Rough figures, taken from calculations and perturbed at random

We ran approximate HSE06 on a F_O substitution in α-quartz SiO2 and found that its ε(+1/-1) above the valence band maximum is 5.08 eV.
We ran approximate HSE06 on a complex of silicon replacing an aluminum atom and the aluminum vacancy in alpha-Al2O3 (remark: Si_Al–v_Al(+3) can rearrange into a lower defect; the host may rearrange around Si_Al–v_Al(+3); Si_Al–v_Al(+2) can rearrange into a lower defect; the host may rearrange around Si_Al–v_Al(+2); Si_Al–v_Al can rearrange into a lower defect) and found that its thermodynamic +3/+2 level above the valence band is 0.32 eV.
When the V_O defect paired with a vacancy on the Si sublattice at nearest-neighbour distance in hafnon (HfSiO4) is calculated with approximate HSE06 (remark: the host may rearrange around v_O–v_Si(-4); v_O–v_Si(-4) may not be converged; v_O–v_Si can rearrange into a lower defect), the position of the -3/-4 level above the VBM is 7.25 eV.
We ran approximate HSE06 on the C-on-O substitution as a nearest neighbour of Nb on the Hf sublattice in monoclinic HfO2 (P21/c) and found that its +3/+2 level relative to the VBM is 2.19 eV.
When the B_C-Be_Si pair in 4H-SiC is calculated with approximate HSE06 (remark: B_C–Be_Si(+2) can rearrange into a lower defect; B_C–Be_Si(+2) has rearranged away from the named sites; B_C–Be_Si can rearrange into a lower defect), the transition level above valence band (+2/-1) is 1.26 eV.